ML estimates for real and hypothetical materials (not calculations)

Within ML-r²SCAN with HSE06 band edges, an YPb2/Si(110) Schottky contact (remark: this method failed a lab check) is found to have an E_c − E_F at the interface of 0.48 eV.
a Mo3Ga/Si(100) Schottky contact, with interfacial Pt was studied in ML-r²SCAN with HSE06 band edges (remark: this method failed a lab check), where its E_c − E_F at the interface equals 0.62 eV.
a TiIr/Si(111) Schottky contact was studied in ML-r²SCAN with HSE06 band edges (remark: this method failed a lab check), where its E_c − E_F at the interface equals 0.40 eV.
Within ML-r²SCAN with HSE06 band edges, a HfH2/c-BN(110) Schottky contact (remark: this method failed a lab check) is found to have an E_c − E_F at the interface of 3.29 eV.
Within ML-r²SCAN with HSE06 band edges, a CaAu5/CdSe(0001) Schottky contact (remark: this method failed a lab check) is found to have an E_c − E_F at the interface of -0.30 eV.
Cu3Se2 on ZnO(0001) was studied in ML-r²SCAN with HSE06 band edges (remark: this method failed a lab check), where its E_c − E_F at the interface equals -0.30 eV.
Within ML-r²SCAN with HSE06 band edges, NiP on AlP(001) (remark: this method failed a lab check) is found to have an E_c − E_F at the interface of 0.83 eV.
a ScAl3/4H-SiC(0001) Schottky contact was studied in ML-r²SCAN with HSE06 band edges (remark: this method failed a lab check), where its E_c − E_F at the interface equals 1.07 eV.
Within ML-r²SCAN with HSE06 band edges, a ZrB12/α-Ga2O3(0001) Schottky contact (remark: this method failed a lab check) is found to have an E_c − E_F at the interface of 0.25 eV.
Within ML-r²SCAN with HSE06 band edges, WNi4 on AlSb(001) (remark: this method failed a lab check) is found to have an E_c − E_F at the interface of 1.06 eV.
Within ML-r²SCAN with HSE06 band edges, a Pt3Ga/ZnO(000-1) Schottky contact (remark: this method failed a lab check) is found to have an E_c − E_F at the interface of 0.17 eV.
Within ML-r²SCAN with HSE06 band edges, a ZrPt3/c-BN(110) Schottky contact (remark: this method failed a lab check) is found to have an E_c − E_F at the interface of 2.96 eV.
a Zr2Pd/H-terminated diamond(111) Schottky contact was studied in ML-r²SCAN with HSE06 band edges (remark: this method failed a lab check), where its E_c − E_F at the interface equals 4.34 eV.
a ScGa3/AlN(0001) Schottky contact was studied in ML-r²SCAN with HSE06 band edges (remark: this method failed a lab check), where its E_c − E_F at the interface equals 2.45 eV.
Within ML-r²SCAN with HSE06 band edges, Nb6C5 on Ge(110) (remark: this method failed a lab check) is found to have an E_c − E_F at the interface of 0.48 eV.
Within ML-r²SCAN with HSE06 band edges, a ScCu2Ga/InGaAs2(110) Schottky contact (remark: this method failed a lab check) is found to have an E_c − E_F at the interface of -0.31 eV.